According to ML-r2SCAN+rVV10, averaged at 300 K, orthorhombic Ca3YSb2ClO8 [Immm, no. 71] has an average hole effective mass of 1.30 mₑ.
At the ML-r2SCAN+rVV10 with HSE06 band edges level, orthorhombic PtSi (100) on top of monoclinic NdS2 (100) (remark: this method failed a lab check; 4f levels left out) shows a Schottky barrier to the conduction band of -0.22 eV.
According to ML-r2SCAN+rVV10, the (152) surface of ScGaBSb3Au2S10 [Imm2] (from the bulk band edges) has an E_vac − E_VBM of 5.82 eV.
According to ML-r2SCAN+rVV10, cubic Zn7Bi [Fm-3m, no. 225] has an estimated band gap of 0.00 eV.
At the ML-DFT-r2SCAN level, orthorhombic Sr2ZnAs2 [Cmc21, no. 36] shows an isotopically pure average lattice thermal conductivity at room temperature (r2SCAN, BTE) of 1.71 W/m·K.
At the ML-DFT-r2SCAN level, the (010) surface of CaLaCuGaO5 [Cm] shows an E_surf of 1.19 J/m^2.
At the ML-RPBE level, the (0001) surface of La4CoBr5 [P63/mmc] shows a DFT (RPBE) adsorption energy for O* of -1.23 eV.
According to ML-r2SCAN with HSE06 band edges, LaOs2 deposited on SiGe (110) (remark: this method failed a lab check) has a Schottky barrier to the conduction band of 0.65 eV.
According to an ML model of a learned potential, amorphous germanium-silicon-tellurium-selenium (18 at.% Ge, 4 at.% Si, 64 at.% Te and 14 at.% Se) has a density (d) of 5.02 g/cm^3.
At the ML-PBEsol+U level, monoclinic SrCd3Ni3HgO8 [Pm, no. 6] shows an optical permittivity ε_opt of 7.31.
According to ML-DFT-r2SCAN, YPt3 deposited on AlGaSb2 (110) has a γ_int of -0.09 J/m^2.
At the ML-r2SCAN on a learned potential's paths level, V_Zn migration in rhombohedral ZnTiO3 [R-3, no. 148] (ion charge: 2, path: the easiest) shows a barrier height for migration of 0.78 eV.